compound; symmetry; functional; birefringence (λ = 589 nm)
KBa2PuMnNbO9; P1; ML-r²SCAN+U shifted to the HSE06 gap; 0.20
K(C2H5O2N)(NO3); Cc; ML-r²SCAN shifted to the HSE06 gap; 0.14
FeCr2O8(BrO2); C2/m; ML-r²SCAN+U+rVV10 shifted to the HSE06 gap; 0.24
KNaGd4Os2O12; R3; ML-r²SCAN shifted to the HSE06 gap; 0.07